Within ML-r2SCAN+rVV10 with HSE06 band edges, the 1L-MoS₂/Ru(101̄1) interface (remark: this method failed a lab check) is found to have an n-type Schottky barrier height of 0.84 eV. Within ML-r2SCAN+rVV10, a RbLaSe₂(0001) [R3̄m]/Al₂O₃(0001) [R3̄c] stack (remark: this method failed a lab check) is found to have a work of separation of 0.52 J/m^2. Within ML-r2SCAN with HSE06 band edges, CdSe(0001̄) contacted by BeCu (remark: this method failed a lab check) is found to have an n-type Schottky barrier height of 0.06 eV. In migration by the interstitial mechanism in In7AlAs8 (F-43m) (charge: 3, path: the easiest) was studied in ML-r2SCAN+rVV10 on a learned potential's paths, where its activation energy for migration equals 0.83 eV. Within ML-r2SCAN meta-GGA, a-Al₀.₈₃La₀.₁₃Hf₀.₀₄OxNy (N/(N+O) = 0.5) (remark: a learned potential made the glass) is found to have an ε_s of 12.7. Within ML-r2SCAN meta-GGA, Na2Ga2GeO6 (C2/m) (at 300 K) is found to have a k_L (no isotope scattering) of 9.1 W/(m K). Within ML-r2SCAN+U, La5Co2O12 (P1) is found to have a hole effective mass of 7.3 m_e. Within ML-HSE06 on a learned potential's paths, P migration by the interstitial mechanism in Mg3BiAs2P (P63/mmc) (path: the easiest) is found to have an activation energy for migration of 0.63 eV. The (107) surface of NiCu₂Pt₂ (I4/mmm) was studied in ML-r2SCAN meta-GGA, where its WF equals 5.07 eV. Within ML-r2SCAN+rVV10, a-Si₀.₄₈Sr₀.₂₆B₀.₂₆O₁.₆₁ (remark: a learned potential made the glass) is found to have a tensile modulus of 53 GPa. Within ML-r2SCAN meta-GGA, Ti₄GaPN₂ (I4/mmm) is found to have a K_0 of 183 GPa. Within ML-r2SCAN+rVV10 with HSE06 band edges, CuAl₂(110) [I4/mcm] on a ZnSnAs₂(101) [I4̄2d] substrate, fit 2 (remark: this method failed a lab check) is found to have an n-type Schottky barrier height of 0.32 eV. Within ML-r2SCAN with HSE06 band edges, AlN(101̄0) contacted by WIr₃ (remark: this method failed a lab check) is found to have an n-type Schottky barrier height of 3.04 eV. Within ML-r2SCAN with HSE06 band edges, c-BN(001) contacted by FeB₄ (remark: this method failed a lab check) is found to have an n-type Schottky barrier height of 2.92 eV. the junction between CaZr₀.₅Hf₀.₅O₃ and LaScO₃ grown on LaScO₃(001) was studied in an ML model of a dielectric-dependent hybrid + SOC (remark: this method failed a lab check), where its E_v(CaZr₀.₅Hf₀.₅O₃) - E_v(LaScO₃) equals -0.50 eV. amorphous SiO2/HfO2 with an oxide layer of 50% Ba and 50% Pa was studied in ML-r2SCAN meta-GGA (remark: a learned potential made the glass; this method failed a lab check; the HfO2 is largely crystalline), where its Vth change equals -0.688 V. Within ML-r2SCAN meta-GGA, CrSn₂Se₄ (Pbam) is found to have a K_0 of 22.9 GPa. amorphous Y40Zr34Hf26 oxide was studied in ML-r2SCAN+rVV10 (remark: a learned potential made the glass), where its tensile modulus equals 131 GPa. Within ML-r2SCAN+D3, a-As₃₃Ge₂₄Si₉Te₃₄ (remark: a learned potential made the glass) is found to have an energy of formation of 0.06 eV/atom. Within ML-HSE06 + SOC, the junction between Al₀.₂₅Ga₀.₇₅As and In₀.₁₂₅Al₀.₅₆₂₅Ga₀.₃₁₂₅As₀.₄₃₇₅Sb₀.₅₆₂₅ grown on In₀.₄₃Ga₀.₅₇As(001) (remark: this method failed a lab check) is found to have an E_v(Al₀.₂₅Ga₀.₇₅As) - E_v(In₀.₁₂₅Al₀.₅₆₂₅Ga₀.₃₁₂₅As₀.₄₃₇₅Sb₀.₅₆₂₅) of -0.32 eV. a-Si₀.₆Sn₀.₄O₂ was studied in ML-r2SCAN+rVV10 (remark: a learned potential made the glass), where its density equals 3.75 g/cm3. Within ML-r2SCAN+rVV10, a-Mg₀.₆₄Y₀.₁₉P₀.₁₇O₁.₃₅ (remark: a learned potential made the glass) is found to have a density of 3.52 g/cm3. Within ML-r2SCAN meta-GGA, the (011) surface of CeYPaO₆ (Imm2) is found to have a surface energy σ of 1.04 J/m^2. The (213) surface of ordered Mg₀.₅Hg₀.₅Te (I4̄2d) was studied in ML-r2SCAN+rVV10, where its ionization potential (IP) equals 5.63 eV. The point defect V_{Al}⁰ in Bi₂Al₄Te₉ (Pbam) (Al-rich) was studied in ML-r2SCAN meta-GGA, where its energy of formation equals 2.81 eV. Within ML-r2SCAN+rVV10, amorphous Sn57Nb21Ge22 oxide (remark: a learned potential made the glass) is found to have a formation energy E_f of -1.96 eV/atom. La₃Si₂Cl (Immm) was studied in ML-HSE06 hybrid DFT, where its predicted energy gap equals 0.00 eV. Within ML-r2SCAN meta-GGA, the (110) surface of Ti₄Rh₅In (P4/mmm) is found to have a surface energy σ of 1.70 J/m^2. Within ML-r2SCAN meta-GGA, BaScMg₂ (P4/mmm) is found to have an E_f of 0.01 eV/atom. Within ML-DFT (PBEsol), Zr₂Sc₂TiNbSb₂ (P3̄1m) is found to have an electrical resistivity at 300 K of 92 μΩ-cm. Within ML-r2SCAN with HSE06 band edges, Ga₂AsP(110) contacted by AgZn (remark: this method failed a lab check) is found to have an n-type Schottky barrier height of 1.25 eV. SiGe(110) contacted by Nb₃In was studied in ML-r2SCAN meta-GGA, where its interfacial energy equals 0.30 J/m^2.